Approximate values: calculated results with some random noise added.

Approximate r2SCAN+rVV10 with HSE06 band edges predicts the electron barrier from the lower sheet into the upper for the MgCl2/WS2 vdW heterojunction to be 2.05 eV.
What does approximate r2SCAN+rVV10 with HSE06 band edges give for the electron barrier from the lower sheet into the upper of MoSi2N4 on HfSe3? about 1.33 eV.
For the LaOBr/MoS2 vdW heterojunction, the electron barrier from the lower sheet into the upper at the approximate r2SCAN+rVV10 with HSE06 band edges level of theory is 2.21 eV.
The electron barrier from the lower sheet into the upper for the WSTe/GaSe vdW heterojunction, according to approximate r2SCAN+rVV10 with HSE06 band edges, is 0.27 eV.
Approximate r2SCAN+rVV10 with HSE06 band edges puts the electron barrier from the lower sheet into the upper for the ZrSe2/PdSe2 vdW heterojunction at about -1.08 eV.
This section concerns the LaOCl/TeO2 vdW heterojunction, whose electron barrier from the lower sheet into the upper in approximate r2SCAN+rVV10 with HSE06 band edges is about 0.83 eV.
According to approximate r2SCAN+rVV10 with HSE06 band edges, the electron barrier from the lower sheet into the upper for ZnPS3 on In2Se3-oct equals 2.20 eV.
What does approximate r2SCAN+rVV10 with HSE06 band edges give for the electron barrier from the lower sheet into the upper of HfS3 on Bi2Te2S? 0.25 eV.
For the CaFI/In2Se3-oct vdW heterojunction, we find the approximate r2SCAN+rVV10 with HSE06 band edges electron barrier from the lower sheet into the upper to be about 3.29 eV.
Entry for the phosphorene/CdI2 vdW heterojunction: approximate r2SCAN+rVV10 with HSE06 band edges electron barrier from the lower sheet into the upper = 0.01 eV.
Estimated electron barrier from the lower sheet into the upper for the HfS3/BiITe vdW heterojunction (approximate r2SCAN+rVV10 with HSE06 band edges): about -0.1 eV.
Modelling the HfS3/WSi2N4 vdW heterojunction with approximate r2SCAN+rVV10 with HSE06 band edges, one finds that the electron barrier from the lower sheet into the upper is about -2.03 eV.
Using approximate r2SCAN+rVV10 with HSE06 band edges, we find that the electron barrier from the lower sheet into the upper for the CaFI/MoTe2 vdW heterojunction is about 1.47 eV.
According to approximate r2SCAN+rVV10 with HSE06 band edges, the electron barrier from the lower sheet into the upper for the BiITe/ZrNCl vdW heterojunction equals -0.1 eV.
What does approximate r2SCAN+rVV10 with HSE06 band edges give for the electron barrier from the lower sheet into the upper of the GeS/GaSe vdW heterojunction? about 0.8 eV.
The electron barrier from the lower sheet into the upper for the W0.25Mo0.75Se2/HfNCl vdW heterojunction, according to approximate r2SCAN+rVV10 with HSE06 band edges, is 0.10 eV.
For reference, the approximate r2SCAN+rVV10 with HSE06 band edges electron barrier from the lower sheet into the upper for the WSTe/W0.5Mo0.5S2 vdW heterojunction is about 0.90 eV.
For the electron barrier from the lower sheet into the upper for the ZrNI/Bi2Te2Se vdW heterojunction, the approximate r2SCAN+rVV10 with HSE06 band edges value is about 0.7 eV.
